Machine-learning estimates, not calculations

P-6m2 WC (10-10)/I4/mcm TiSb2 (110) junction; ML-estimated r2SCAN+rVV10; interfacial work of separation 2.9 J m-2